In place of calculations or measurements, all entries below give a machine-learned model's estimate of what the named method would yield. Some random noise has been added.

For the E_bind for neutral defects (> 0 is attractive) for a defect pair of a selenium dopant on an oxygen site and a vanadium dopant on a cerium site in ceria (CeO2), the ML-HSE value is 2.09 eV.
Estimated segregation energy (energy change on moving the dopant from inside the semiconductor to its most stable interface site) for an extra chlorine atom between lattice sites at an interface site in the amorphous La2O3/Si(001) stack (remark: an idealized interface; a learned potential made the glass) (ML-r²SCAN): -5.6 eV.
For the binding energy (positive if they attract) (between neutral defects) of a pair made of bromine at the oxygen position and nickel at the titanium position in anatase TiO₂ (I4₁/amd, no. 141), ML-HSE yields 4.3 eV.
For the sulfur interstitial at the Sn/Si(110) interface (remark: an idealized interface), ML-r²SCAN gives the dopant segregation energy (positive if the dopant prefers the semiconductor interior to every interface site) as -2.3 eV.
In the ML-HSE description of a pair made of a fluorine substitutional and a tellurium substitutional in diamond cubic Si, the E$_b$ (isolated defects minus complex) for neutral pair from neutral constituents is about 2.1 eV.
The ML-HSE data give the binding energy (positive if they attract) (between neutral defects) for the Cl-W pair (Cl(i)–W(i)) in A-La2O3 as about 3.8 eV.
Estimated interfacial dopant segregation energy for one chlorine atom in an interstitial position at the Mo3Si/Ge(110) interface (remark: an idealized interface) (ML-r²SCAN): -2.6 eV.
The ML-HSE data give the binding energy (positive if they attract) (between neutral defects) for the Cu interstitial neighboring Si-site vanadium in zinc-blende SiGe (F-43m, an ordered alloy) as 1.0 eV.
The table lists the ML-HSE capture energy (drop in energy on adding one neutral interstitial to the neutral cluster) for one hydrogen atom in an interstitial position added to a dopant-vacancy complex of composition Al4V in diamond cubic Si (Fd-3m) as 1.5 eV.
Modelling Hfᵢ–Sn_Ge in α-Ge with ML-HSE, one finds that the binding energy (positive if they attract) (between neutral defects) is 0.03 eV.
The value we adopt for the ML-r²SCAN work of separation (relaxed, with the impurity staying on whichever surface gives the lower energy) of the Cr(110)/Pb-ended PbTiO3(100) interface after the addition of an amount of oxygen equivalent to 0.81 ML (remark: not checked against measurements) is about 0.5 J m⁻².
For reference, the ML-HSE Eb (positive = bound) for neutral defects for the V_Ge–Au_i complex in α-quartz GeO2 is 5.9 eV.
We consider a defect pair of C at the O position and an interstitial vanadium atom in bromellite (BeO), for which the ML-HSE binding energy (positive if they attract) (between neutral defects) is 8.30 eV.
In this work, the best-site segregation energy (interface minus semiconductor interior) for the O_i defect at the interface of SiGe(001) with an overlayer of amorphous ScTaO4 (remark: an idealized interface; a learned potential made the glass) at the ML-r²SCAN level is -0.6 eV.
If you need the binding energy (positive if they attract) (between neutral defects) for the Moᵢ–Co_{Si} complex in diamond cubic Si, ML-HSE gives 1.7 eV.
The ML-r²SCAN number for the dopant segregation energy (positive if the dopant prefers the semiconductor interior to every interface site) of bismuth occupying one Si site at the junction of Hf4CuSi4 and SiGe(110) (remark: an idealized interface) is -1.9 eV.
For reference, the ML-r²SCAN separation energy per unit area (after relaxation, impurity kept on the side that minimizes the energy) for MgWO4(010) coated with Co(0001), with 7.3e14 nitrogen atoms per square centimetre at the boundary (remark: not checked against measurements) is about 0.4 J m⁻².
Q: What is the ML-HSE association energy (positive = bound) for neutral defects for copper at an interstitial site neighboring platinum at an interstitial site (Cuᵢ–Ptᵢ) in Ge? A: 0.8 eV.
